Surrogate-model predictions

At the surrogate r2SCAN+rVV10 level, Cmcm YGe3(021) on Cmc21 ZrGeTe4(010) (remark: this method failed a lab check: work of separation) shows a work of separation of 0.61 J/m^2.
At the surrogate r2SCAN+rVV10 level, Pnma SrRuO3(010) on P-421m BaTe3(001) (remark: this method failed a lab check: work of separation) shows a work of separation of 0.78 J/m^2.
According to surrogate r2SCAN+rVV10, NdPt2(110) (Fd-3m) on Rb2Se(110) (Fm-3m) (remark: this method failed a lab check: work of separation) has a work of separation of 1.09 J/m^2.
According to surrogate r2SCAN+rVV10, Cr5B3(112) (I4/mcm) on GaSe(0001) (P-6m2) (remark: this method failed a lab check: work of separation) has a work of separation of 1.53 J/m^2.
At the surrogate r2SCAN+rVV10 level, the interface between Ce(111) and O-terminated PdCoO2(0001) (remark: this method has passed no lab check, and failed one on pairs that react) shows a work of separation of 5.19 J/m^2.
According to surrogate r2SCAN+rVV10, SrRuO3(100) (Pnma) on Fe(110) (Im-3m) has a work of separation of 2.57 J/m^2.
According to surrogate r2SCAN+rVV10, Si(100) (Fd-3m) on Zn3P2(001) (P42/nmc) has a work of separation of 1.28 J/m^2.
At the surrogate r2SCAN+rVV10 level, Zr3Ge(100) (P42/n) on LaRh2(110) (Fd-3m) shows a work of separation of 3.88 J/m^2.
At the surrogate r2SCAN+rVV10 level, CdSe(10-10) (P63mc) on Na2PtO2(001) (Immm) shows a work of separation of 0.46 J/m^2.
According to surrogate r2SCAN+rVV10, Pt2Si(101) (I4/mmm) on BaAl2O4(0001) (P6322) (remark: this method failed a lab check: work of separation) has a work of separation of 1.22 J/m^2.
At the surrogate r2SCAN+rVV10 level, P3121 IrGe4(10-11) on P-3m1 SnS2(0001) (remark: this method failed a lab check: work of separation) shows a work of separation of 0.37 J/m^2.
According to surrogate r2SCAN+rVV10, Pm-3m PrB6(111) on P-31c Ti3O(0001) has a work of separation of 3.69 J/m^2.
At the surrogate r2SCAN+rVV10 level, P63/mmc Ti3AlC2(0001) on Fm-3m SnF3(111) (remark: this method failed a lab check: work of separation) shows a work of separation of 3.52 J/m^2.
At the surrogate r2SCAN+rVV10 level, Fm-3m Rb2PtCl6(100) on I4/mmm Ca4Bi2O(001) shows a work of separation of 0.3 J/m^2.
According to surrogate r2SCAN+rVV10, Pt(110) (Fm-3m) on LaInO3(110) (Pnma) (remark: this method failed a lab check: work of separation) has a work of separation of 1.7 J/m^2.
At the surrogate r2SCAN+rVV10 level, KH(100) (Fm-3m) on ZnSe(100) (F-43m) shows a work of separation of 0.81 J/m^2.
According to surrogate r2SCAN+rVV10, LuMg(110) (Pm-3m) on YPt2(100) (Fd-3m) has a work of separation of 3.31 J/m^2.
According to surrogate r2SCAN+rVV10, Al2O3(100) (C2/m) on RbAu(100) (Pm-3m) has a work of separation of 0.44 J/m^2.
At the surrogate r2SCAN+rVV10 level, Ni2Si(101) (Pnma) on ZnTe(111)A (F-43m) (remark: this method failed a lab check: work of separation) shows a work of separation of 1.28 J/m^2.
At the surrogate r2SCAN+rVV10 level, the interface between Ce(111) and diamond-type C(001) (remark: this method failed its lab check) shows a work of separation of 3.73 J/m^2.
According to surrogate r2SCAN+rVV10, the interface between Zn(0001) and Al-terminated LiAlO2(101) (remark: this method failed a lab check: a work of adhesion's change between two substrates) has a work of separation of 0.79 J/m^2.
According to surrogate r2SCAN+rVV10, Pm-3m YbHg(110) on P2/c InNbO4(110) (remark: this method failed a lab check: work of separation) has a work of separation of 2.65 J/m^2.
According to surrogate r2SCAN+rVV10, P63/mmc Mo2GaC(0001) on C2/m Ni3Sn4(20-1) has a work of separation of 3.67 J/m^2.
At the surrogate r2SCAN+rVV10 level, NbAu2(11-20) (P6/mmm) on Na2O(110) (Fm-3m) (remark: this method failed a lab check: work of separation) shows a work of separation of 1.8 J/m^2.